To the reader: each result here is what a machine-learned model estimates the named functional would give, not a calculation or measurement. Some random noise has been added.

Applied to the Bi-on-S substitution directly beside one Fe atom adsorbed on the sheet in monolayer MoS2 (remark: all defects neutral), ML-estimated DFT-HSE06 gives the binding energy as 1.2 eV.
What does ML-estimated DFT-HSE06 give for the pairing energy (neutral pair from neutral constituents, positive = bound) of the Na–Al complex (Na_Ga–Al_Ga) in gallium monophosphide (GaP)? about 0.2 eV.
With ML-estimated DFT-HSE06, the binding energy (energy released on pairing) for neutral pair from neutral constituents for the Mo_Ga–In_Ga complex in beta-Ga2O3 (C2/m, #12) is about 0.3 eV.
The predicted binding energy (positive if they attract) (between neutral defects) for the Mn interstitial paired with the B interstitial in GaN, using ML-estimated DFT-HSE06, is 1.9 eV.
For a system consisting of the complex formed by interstitial chromium and molybdenum on the boron site (Cr_i–Mo_B) in cubic boron arsenide (No. 216), the ML-estimated DFT-HSE06 pair binding energy for neutral pair from neutral constituents (isolated defects minus complex) is 1.81 eV.
